Learned estimates of DFT results for possibly hypothetical materials (not simulated directly)

According to ML-DFT (r2SCAN), Mn8Fe3Ni10Au3 (F-43m) has a modulus of rigidity of 63 GPa.
At the ML-RPBE level, the (210) surface of RhScSi (Pnma, orthorhombic) shows a N adsorption energy (RPBE) of -0.70 eV.
According to ML-DD-RSH-CAM, F_{Se} in CuLa3SiSe7 (P63, hexagonal) (remark: further charges may be stable) has a trap level E_t − E_v (+1/0) of 2.33 eV.
At the ML-r2SCAN+rVV10 with HSE06 band edges level, ML WSSe (Se side down) on an Ir(100) electrode (remark: this method failed a lab check) shows an n-type SBH of 1.12 eV.
At the ML-r2SCAN+rVV10 level, ML ZrS3 on an IrO2(110) electrode shows a rigid work of separation of 0.80 J/m2.
At the ML-r2SCAN+U level, Sm5In4O12 (I-43d) shows a modulus of rigidity of 43.6 GPa.
According to ML-DFT (r2SCAN), the (100) surface of columbite cobalt niobate has a surface energy σ of 1.07 J/m2.
According to ML-DFT (r2SCAN), Ga4TaZr (Imm2, orthorhombic) has a predicted E_gap of 0.00 eV.